ML estimates:

Crystal  Method  Remark  Work of separation [J/m²]
Ni (111) on a Mo2B (101) (CuAl2 type) substrate  ML-r2SCAN+rVV10  this method failed a lab check  4.70
Au (111) on a Ti-terminated Ti2SnC (0001) (211 MAX type) substrate  ML-r2SCAN+rVV10  this method failed a lab check  4.35
W (110) on a WO2 (111) (tugarinovite type) substrate  ML-r2SCAN+rVV10  this method failed a lab check  2.74
Ta (110) on a Na2O (111) (antifluorite type) substrate  ML-r2SCAN+rVV10  this method failed a lab check  0.59
Nb (110) on a LaPO4 (001) (monazite type) substrate  ML-r2SCAN+rVV10  this method failed a lab check  1.20
CoAl(110) on N-ended Ti3AlN(001) (antiperovskite structure)  ML-r2SCAN+rVV10  this method failed a lab check  3.15
CuZn (110) on a MgF2 (110) (rutile type) substrate  ML-r2SCAN+rVV10  this method failed a lab check  0.48
K (110) on a WC-terminated W2C (110) (ζ-Fe2N type) substrate  ML-r2SCAN+rVV10  this method failed a lab check  1.30